A machine-learned model estimated all of the following values to approximate the stated functional; they are not calculations or measurements. Some random noise has been added.

With the ML-estimated HSE functional, the binding energy (positive if they attract) (between neutral defects) for Nb on Si's site next to interstitial F in 4H-SiC (P63mc) works out to about 3.21 eV.
As for a single cobalt interstitial added to the N3V cluster in Ge, the trapping energy (energy released when the neutral cluster binds one more neutral interstitial) with ML-estimated HSE comes out at 1.4 eV.
In the case of the interface between Nb (110) and S-terminated Ti₂SC (0001) (211 MAX structure) containing magnesium at 9.0 atoms per nm² (remark: not checked against measurements), the relaxed separation energy per unit area from ML-estimated r²SCAN is 2.3 J m⁻².
The pair binding energy (neutral pair from neutral constituents, > 0 is attractive) for the V<sub>F</sub>-C<sub>Ca</sub> associate in CaF<sub>2</sub> (#225), according to ML-estimated HSE, is 1.04 eV.
With the ML-estimated HSE functional, the binding energy (positive if they attract) (between neutral defects) for a chlorine substitutional on oxygen adjacent to interstitial tungsten in tetragonal tin monoxide works out to -0.77 eV.
Within the ML-estimated HSE approximation, the attachment energy (one extra neutral interstitial joining a neutral cluster, positive if bound) for the complex formed when one titanium atom in an interstitial position joins a single Ga2V defect in germanium takes the value 2.85 eV.
Entry for Bi (0001)/HfSi₂ (111) (C49 structure) with carbon at 7.9 atoms per nm² between film and substrate (remark: this method has passed no lab check, and failed one on pairs that react): ML-estimated r2SCAN+rVV10 relaxed work of separation = about 0.7 J m⁻².
If you need the bulk-to-interface segregation energy for the SrO/SiGe (100) interface with palladium at an interstitial site (remark: an idealized interface; a learned potential made the glass), ML-estimated r²SCAN gives -0.1 eV.
Note on an interstitial zirconium atom bound to the vacancy-dopant cluster In2V in Si (remark: all defects neutral): interstitial-to-cluster binding energy with ML-estimated HSE is 2.2 eV.
For C at the Hf position complexed with Sn at the Hf position (CHf–SnHf) in m-HfO₂, the complex binding energy (energy released on pairing) for neutral defects at the ML-estimated HSE level of theory is 0.59 eV.
Using ML-estimated r²SCAN, we find that the dopant segregation energy (best interface site relative to the semiconductor interior, negative if the interface is preferred) for antimony at a site normally held by Si where Ca meets SiGe (110) (remark: an idealized interface) is -1.2 eV.
Within the ML-estimated r2SCAN+rVV10 approximation, the relaxed work of separation (impurity left on the energetically preferred surface) for a film of TiN (001) on VB (111) (CrB structure) with fluorine at an areal density of 2.9 nm^-2 at the interface (remark: this method has passed no lab check, and failed one on pairs that react) takes the value 1.2 J m⁻².
With the ML-estimated r²SCAN functional, the segregation energy for an extra sodium atom between lattice sites at the interface between ZrVSi and Si (110) (remark: an idealized interface) works out to about -0.3 eV.
The dopant segregation energy (positive if the dopant prefers the semiconductor interior to every interface site) that ML-estimated r²SCAN assigns to one zirconium atom in an interstitial position at the junction of Al and SiGe (110) (remark: an idealized interface) is -1.73 eV.
ML-estimated HSE binding energy of the complex for neutral defects (positive means attraction) for the vacancy–Ge complex (V_Al–Ge_Al) in θ-aluminum oxide (C2/m, No. 12): about 5.52 eV.
Here the work of adhesion (energy per area to part the interface into relaxed surfaces, leaving the impurity where the energy is lower) for the Ga (010)/TiSi (001) (FeB structure) stack with 6.8e14 silicon atoms per square centimetre between the layers (remark: not checked against measurements) is given by ML-estimated r²SCAN as about 1.3 J m⁻².
